Machine-learning estimates, not calculations

| compound | space group | case | theory | remark | result |
|---|---|---|---|---|---|
| HfZrO4 | Pc | Ba in place of one Zr atom paired with N in place of one O atom, an ordered alloy | surrogate HSE06 | - | binding energy with pair and constituents neutral 2.26 eV |
| wurtzite GaN | P63mc | interstitial C next to interstitial Li | surrogate HSE06 | - | binding energy for C_i(+2) + Li_i(+1) → C_i–Li_i(+3) -0.61 eV |
| wurtzite AlN | - | Be on Al's site next to interstitial N | ML-predicted HSE06 | - | E_B (neutral) 2.89 eV |
| rhombohedral perovskite LaAlO3 | - | Cl_O-Nb_Al pair | estimated HSE06 | shallow levels aren't counted | energy of the +2/+1 transition above the valence band top 4.1 eV |
| CdTe | F-43m | interstitial Zr atom in the +1 charge state, zinc-blende | estimated r2SCAN | - | migration barrier 1.3 eV |
| cuprite Cu2O | - | complex of As in place of one Cu atom and a H_i interstitial | estimated HSE06 | - | pair binding energy at total charge 0 0.79 eV |
| 4H-SiC | - | nearest-neighbour pair of an extra H atom between lattice sites and an interstitial Co atom | estimated HSE06 | shallow levels aren't counted | transition level below conduction band (+2/+1) 2.03 eV |
| α-quartz SiO2 | - | substitutional F on the O site and a single Y atom replacing Si side by side | estimated HSE06 | shallow levels aren't counted | +1/0 thermodynamic level (from VBM) 1 eV |